Machine-learning estimates, not calculations

P4/mbm RbAlF4(100) on I41/a SrAu2O4(100); surrogate r²SCAN+rVV10; interface separation energy 1.24 J/m²
Fm-3m La(110) on P6/mmm ZrB2(10-11); surrogate r²SCAN+rVV10; interface separation energy 2.77 J/m²
cubic Ir(110)/cubic ZrRh3(100); surrogate r²SCAN+rVV10; interface separation energy 5.27 J/m²
Pt3Sn(111) in contact with diamond-structured C(110); surrogate r²SCAN+rVV10 (remark: this method failed its lab check); work of interfacial separation per unit area 3.09 J/m²
rhombohedral PdCoO2(01-12)/rhombohedral Ni3Se2(10-11); surrogate r²SCAN+rVV10; interface separation energy 1.46 J/m²
cubic LaRu2(100)/hexagonal close-packed Lu(10-10); surrogate r²SCAN+rVV10; interface separation energy 3.53 J/m²
ζ-Fe2N-type W2C(010)/orthorhombic YSi(010); surrogate r²SCAN+rVV10; interface separation energy 2.93 J/m²
monoclinic Nb2Se(001)/tetragonal MnGa(001); surrogate r²SCAN+rVV10; interface separation energy 2.2 J/m²
pyrite-type PdAs2(100)/cubic TiNiSn(110); surrogate r²SCAN+rVV10 (remark: this method failed a lab check: work of separation); interface separation energy 2.58 J/m²
tetragonal TiAl3(101)/hexagonal Pm(0001); surrogate r²SCAN+rVV10; interface separation energy 2.69 J/m²
orthorhombic WP2(010)/tetragonal Mo5Ge3(100); surrogate r²SCAN+rVV10; interface separation energy 2.19 J/m²
tetragonal HfH2(112)/hexagonal Pt2Si3(0001); surrogate r²SCAN+rVV10; interface separation energy 2.56 J/m²
tetragonal NbAs(101)/cubic Tl2PtCl6(111); surrogate r²SCAN+rVV10 (remark: this method failed a lab check: work of separation); interface separation energy 1.07 J/m²
rutile-type RuO2(101)/tetragonal La2Pd2O5(100); surrogate r²SCAN+rVV10 (remark: this method failed a lab check: work of separation); interface separation energy 1.25 J/m²
body-centered cubic Mo(100)/rutile-type IrO2(100); surrogate r²SCAN+rVV10; interface separation energy 4.85 J/m²
Fm-3m Al(110) on P63/mmc Os(10-10); surrogate r²SCAN+rVV10; interface separation energy 4.08 J/m²
P-3m1 Sc2C(0001) on Pm-3m YPt3(111); surrogate r²SCAN+rVV10; interface separation energy 3.72 J/m²
orthorhombic ZrGe2(010)/hexagonal ZnO(11-20); surrogate r²SCAN+rVV10 (remark: this method failed a lab check: work of separation); interface separation energy 2.58 J/m²
hexagonal Zn(0001)/rhombohedral NaTmS2(10-14); surrogate r²SCAN+rVV10 (remark: this method failed a lab check: work of separation); interface separation energy 0.77 J/m²
cubic AlP(110)/cubic PbS(100); surrogate r²SCAN+rVV10; interface separation energy 0.81 J/m²
P42/nmc Nb4O5(201) on P-3m1 Pd3P2S8(0001); surrogate r²SCAN+rVV10 (remark: this method failed a lab check: work of separation); interface separation energy 1.58 J/m²
B2 TbZn(110)/half-Heusler NbFeSb(110); surrogate r²SCAN+rVV10 (remark: this method failed a lab check: work of separation); interface separation energy 2.72 J/m²
A-Nd2O3(01-11)/rhombohedral ZnPtF6(01-12); surrogate r²SCAN+rVV10; interface separation energy 1.46 J/m²
rhombohedral MgTiO3(0001)/B3 AlSb(111)A; surrogate r²SCAN+rVV10; interface separation energy 1.21 J/m²
NiAl(110) in contact with TiSi-ended Ti5Si3(0001); surrogate r²SCAN+rVV10 (remark: this method has passed no lab check, and failed one on pairs that react); work of interfacial separation per unit area 2.8 J/m²
monoclinic Pd7Se2(001)/cubic RbBr(100); surrogate r²SCAN+rVV10 (remark: this method failed a lab check: work of separation); interface separation energy 0.42 J/m²
full-Heusler Co2MnSn(100)/hexagonal Zr5Si3(10-10); surrogate r²SCAN+rVV10; interface separation energy 4.43 J/m²
cubic MgS(100)/rhombohedral Bi2Se3(0001); surrogate r²SCAN+rVV10; interface separation energy 0.31 J/m²
cubic LaPt2(110)/hexagonal WC(11-20); surrogate r²SCAN+rVV10; interface separation energy 3.54 J/m²
tetragonal Nb5Te4(100)/SiO2(001) [P41212]; surrogate r²SCAN+rVV10 (remark: this method failed a lab check: work of separation); interface separation energy 1.06 J/m²
cubic HoTe(100)/tetragonal CaHI(001); surrogate r²SCAN+rVV10 (remark: this method failed a lab check: work of separation); interface separation energy 0.24 J/m²
fcc Cu(110)/cubic CsHgF3(100); surrogate r²SCAN+rVV10 (remark: this method failed a lab check: work of separation); interface separation energy 1.91 J/m²